1. InPSbZn2 in P21/m, No. 11: ML-r2SCAN+rVV10 formation energy -0.1 eV/atom
2. ZrMn2C2 in P-3m1: ML-DFT (r2SCAN) formation energy -0.3 eV/atom
3. Ag3Hf4Ti2V9 in P2, No. 3: ML-DFT (r2SCAN) formation energy 0.0 eV/atom
4. AsO20P3Ta4 in P-1, No. 2: ML-r2SCANh formation energy -2.7 eV/atom
5. Cr3Ni3Pd in P2, No. 3: ML-DFT (r2SCAN) formation energy 0.0 eV/atom
6. Nb5O11Sb2Zr in I4/mcm, No. 140: ML-DFT (r2SCAN) formation energy -2.5 eV/atom
7. C16H12CdO5 in Pmm2, No. 25: ML-r2SCAN+rVV10 formation energy -0.3 eV/atom
8. O48OsPt4Te11 in P-1, No. 2: ML-r2SCANh formation energy -0.7 eV/atom